Values estimated by a neural network for possibly hypothetical materials

ML-r²SCAN gives Pd2BiSn2Zr7Ca in P3, #143 a maximum Drude plasma frequency of 2.84 eV.
ML-r²SCAN+rVV10 gives PtSr2 in C2/m, #12 a maximum Drude plasma frequency of 2.90 eV.
ML-r²SCAN+rVV10 gives LaSr3Cu in Pmn21 a maximum Drude plasma frequency of 1.61 eV.
ML-r²SCAN gives TlPt3O8 in P63mc a maximum Drude plasma frequency of 0.75 eV.
ML-r²SCAN predicts that Mg8PtGa2 in C2/m has a maximum Drude plasma frequency of 5.36 eV.
ML-r²SCAN+rVV10 gives Bi3Ni2 in R-3c, #167 a maximum Drude plasma frequency of 4.29 eV.
ML-r²SCAN gives RhY2B10 in Pbam, #55 a maximum Drude plasma frequency of 3.83 eV.
ML-r²SCAN predicts that Pt8Cr6AlO in C2/m, #12 has a maximum Drude plasma frequency of 2.57 eV.